- Ba₂OSe₂Zn (space group No. 36), barium vacancy defect, at the chemical potential limit most favorable to the defect: ML-r²SCAN+rVV10 with HSE06 band edges (remark: further charges may be stable) defect formation enthalpy with the Fermi energy at midgap 1.34 eV
- Ba₃In₂O₆ (space group No. 139), indium-site vanadium, at the chemical potential limit most favorable to the defect: ML-r²SCAN with HSE06 band edges (remark: further charges may be stable) defect formation enthalpy with the Fermi energy at midgap -0.56 eV